README: all listed values are machine-learned estimates of what the stated method would give and should not be cited as calculations or measurements. Some random noise has been added.

Within ML-estimated HSE06, the interstitial trapping energy for the C3V cluster in germanium after capturing an extra B atom between lattice sites (remark: all defects neutral) comes to 3.9 eV.
Based on ML-estimated HSE06, the complex binding energy (sum of the two neutral formation energies minus that of the neutral pair) for interstitial Hf with the Cd-on-Ge substitution as its nearest neighbour in germanium is estimated at about 2.2 eV.
In this work, the neutral-state binding energy for a complex of an interstitial Nb atom and an interstitial Co atom at nearest-neighbour separation in germanium at the ML-estimated HSE06 level is about 1.28 eV.
The value we adopt for the ML-estimated HSE06 attachment energy (one extra neutral interstitial joining a neutral cluster, positive if bound) of one Nb atom in an interstitial position trapped by a vacant site bordered by two B in substitutional positions in germanium is 4.6 eV.
Next is an interstitial Mn atom paired with a substitutional W atom at nearest-neighbour distance in Si (Fd-3m), where ML-estimated HSE06 puts the complex binding energy (sum of the two neutral formation energies minus that of the neutral pair) at 2.4 eV.
The ML-estimated HSE06 data give the defect binding energy (pair and separate parts all uncharged, positive means bound) for the Cu_Si substitutional defect and one Mn atom in place of a host Si atom on neighbouring sites in SiGe (F-43m) as 0.1 eV.
Applied to a vacancy whose nearest neighbours include one Sn and three B in silicon, ML-estimated HSE06 gives the total neutral-cluster binding energy as 2.6 eV.
ML-estimated HSE06 | interstitial Pt held at the vacancy-dopant cluster InV in Ge (Fd-3m) (remark: all defects neutral) | interstitial trapping energy | 3.2 eV
Using ML-estimated HSE06, we find that the association energy (energy released on pairing, with all species neutral) for substitutional As on the Si site adjacent to S at an interstitial site in silicon is 0.51 eV.
Applied to an interstitial Cr atom held at the vacancy-dopant cluster N2V in silicon (remark: all defects neutral), ML-estimated HSE06 gives the interstitial trapping energy as about 1.4 eV.
ML-estimated HSE06 | a single Cl interstitial bound to the vacancy-dopant cluster Be3V in silicon | incremental binding energy (separate cluster and interstitial minus the combined complex, all neutral) | 5.4 eV
For Si (Fd-3m) with the Ta-on-Si substitution sitting right next to substitutional Cd on the Si site, ML-estimated HSE06 gives the neutral-pair binding energy (positive when the pair is more stable than its separate neutral parts) as 1.4 eV.
At the ML-estimated HSE06 level, the pair dissociation energy (energy needed to split the neutral pair into isolated neutral defects) for the 1NN complex of the Fe-on-Ge substitution with Ti at an interstitial site in germanium is 2.9 eV.
At the ML-estimated HSE06 level, the defect-pair binding energy for Cr at an interstitial site in the first coordination shell of a single Al atom replacing Ge in SiGe, ordered as zinc blende (the real alloy is random) (remark: all defects neutral) is about 1.23 eV.
Result for Se substituting for Si directly beside the Al interstitial in SiGe (F-43m), ML-estimated HSE06 level, defect binding energy (pair and separate parts all uncharged, positive means bound): 1.8 eV.
Method: ML-estimated HSE06; property: incremental interstitial binding energy; structure: a single Mo interstitial trapped by the dopant-decorated vacancy Sb4V in Ge (remark: all defects neutral); value: 1.3 eV.
